Surrogate-model predictions for real and hypothetical materials (not first-principles results).

cubic LiHfPtGa (F-43m) was studied in ML-HSE06, where its estimated band gap equals 1.79 eV.
Within ML-r2SCAN, non-crystalline strontium barium lanthanum oxynitride (Ba/(Sr+Ba+La) = 0.34, La/(Sr+Ba+La) = 0.11, N/(N+O) = 0.45) (remark: a learned potential made the glass) is found to have a static dielectric constant of 18.8.
Within ML-r2SCAN+rVV10, bilayer MnBr2 (remark: this method failed a lab check) is found to have a work of separation of 0.195 J/m².
Within ML-r2SCAN with HSE06's shift, non-crystalline Ta0.64Hf0.27Zr0.09O2.32 (remark: a learned potential made the glass; this method failed a lab check) is found to have an estimated Tauc gap of 4.76 eV.
triclinic LaHf3Ta9Fe3P12C4 (P1) was studied in ML-r2SCAN, quasi-harmonic to first order, where its mean linear thermal expansion at 300 K by r2SCAN equals 6.2 10⁻⁶/K.
Within ML-r2SCAN, the (113) surface plane of orthorhombic VPtAl (Cmcm) is found to have a surface energy of 1.95 J/m2.
hexagonal CrTaSe2 (P-6m2) was studied in ML-r2SCAN, where its energy of formation equals -0.59 eV/atom.
Within ML-HSE06 + SOC, the Ge/SiSn (3.125% Sn) interface, pseudomorphic on Sn(110) (remark: this method failed a lab check) is found to have a hole barrier from the first layer into the second of 0.41 eV.
Within ML-r2SCAN+rVV10 with HSE06 band edges, ML HfSe2 in contact with MoSi2(110) (remark: this method failed a lab check) is found to have an electron barrier of 0.22 eV.
rhombohedral K6TeO6 (R-3) was studied in ML-r2SCAN, where its static permittivity equals 7.9.
orthorhombic Sc4Ta3Mn12CoIr3 (Pbcm) was studied in ML-r2SCAN, where its shear modulus equals 79 GPa.
tetragonal LaYCo2C2 (P-4m2) was studied in ML-r2SCAN, where its phonon-limited resistivity at 300 K equals 29.4 μΩ cm.
The (20-1) surface plane of monoclinic Sc6SiS5 (C2/m) was studied in ML-r2SCAN+rVV10, where its surface energy equals 1.03 J/m2.
Within ML-r2SCAN, a neutral vacancy on the N sublattice in monoclinic Mn3In8Ge9N22 (P2_1/c) (N-rich) is found to have a defect formation energy of 0.99 eV.
Within ML-r2SCAN+U, monoclinic SrY2PdO6 (P2_1/c) is found to have an energy of formation of -2.76 eV/atom.
triclinic Cs2Rb2InSbBr12 (P-1) was studied in ML-HSE06, where its estimated band gap equals 1.56 eV.